# Learned estimates of DFT results for known or invented materials (not simulated directly)

Formula & Method & Remark & Result \\
\hline
NaTa$_x$Sb$_{1-x}$O$_3$ (x = 0.75)/lead titanate grown on KTa$_{0.25}$Nb$_{0.75}$O$_3$(001) & an ML model of a dielectric-dependent hybrid + spin-orbit coupling & this method failed a lab check & hole barrier from the first layer into the second -1.44 eV \\
Al$_{0.875}$Ga$_{0.125}$P$_{0.6875}$Sb$_{0.3125}$/In$_x$Al$_{1-x}$As (x = 0.25) grown on InP(001) & ML-HSE06 + spin-orbit coupling & this method failed a lab check & electron barrier from the first layer into the second 0.32 eV \\